Surrogate-model predictions

formula  functional  remark  ideal work of separation [J m⁻²]
rock salt-type ZrN (001) with a Sc (0001) overlayer  estimated r2SCAN+rVV10  this method has passed no lab check, and failed one on pairs that react  2.7
Fm-3m TaC(100) on Pbam Pb3O4(100)  estimated r2SCAN+rVV10  this method failed a lab check: work of separation  2.3
cubic TiRu (100) deposited on loellingite FeAs₂ (010)  estimated r2SCAN+rVV10  this method failed a lab check: work of separation  3.3
tetragonal Nb₄N₅ (100) deposited on tetragonal Ni₂B (110)  estimated r2SCAN+rVV10  -  3.7
rhombohedral Ni₃S₂ (01-12) deposited on tetragonal ZnSnAs₂ (110)  estimated r2SCAN+rVV10  this method failed a lab check: work of separation  1.3
tetragonal Ta₂Si (101) deposited on rhombohedral NiS (11-20)  estimated r2SCAN+rVV10  -  3.1
Imm2 Cu2SnTe3(010) on I41/amd HfSiO4(100)  estimated r2SCAN+rVV10  this method failed a lab check: work of separation  0.5
cubic HfN (100) deposited on α-Th (100)  estimated r2SCAN+rVV10  -  2.2
β-TeO₃ (01-12) deposited on hexagonal ZnO (10-10)  estimated r2SCAN+rVV10  -  1.7
cubic ZrOS (110) deposited on cubic RbCl (110)  estimated r2SCAN+rVV10  -  0.5
orthorhombic Pd₇Se₄ (010) deposited on scheelite-type CaZnF₄ (001)  estimated r2SCAN+rVV10  this method failed a lab check: work of separation  0.4
HfO₂ (100) (polar orthorhombic hafnia type) with a CuAu (101) overlayer  estimated r2SCAN+rVV10  this method failed a lab check: a work of adhesion's change between two substrates  0.9